Rough figures, taken from calculations and perturbed at random

1. monoclinic HfO<sub>2</sub> (space group P2<sub>1</sub>/c, #14), Nb-for-Hf substitution next to a S-for-O substitution (NbHf–SO): approximate HSE06 hybrid DFT (remark: Nb_Hf–S_O(+7) may not be converged; the host may rearrange around S_O(+6); S_O(+6) may not be converged; a level of Nb_Hf–S_O may be missing) pair binding energy (isolated defects minus complex) for Nb<sub>Hf</sub><sup>+1</sup> + S<sub>O</sub><sup>+6</sup> ⇌ (Nb<sub>Hf</sub>-S<sub>O</sub>)<sup>+7</sup> -1.55 eV
2. β-Ga2O3 (space group C2/m), F on O's site next to interstitial O: approximate HSE06 hybrid DFT (remark: the host may rearrange around F_O–O_i(+1); F_O–O_i(-1) has rearranged away from the named sites) transition level (+1/-1) above E<sub>v</sub> 2.36 eV
3. gallium nitride (GaN), B-for-Ga substitution next to a B-for-Ga substitution (BGa–BGa): approximate HSE06 hybrid DFT donor level (+1/0) above E<sub>v</sub> 1.27 eV
4. α-quartz GeO<sub>2</sub> (space group P3<sub>1</sub>21, #152), F-for-O substitution next to an Y-for-Ge substitution (FO–YGe): approximate HSE06 hybrid DFT (remark: the host may rearrange around F_O–Y_Ge(+2); Y_Ge can rearrange into a lower defect; the host may rearrange around Y_Ge(+1)) pair binding energy (isolated defects minus complex) for F<sub>O</sub><sup>+1</sup> + Y<sub>Ge</sub><sup>+1</sup> ⇌ (F<sub>O</sub>-Y<sub>Ge</sub>)<sup>+2</sup> 0.87 eV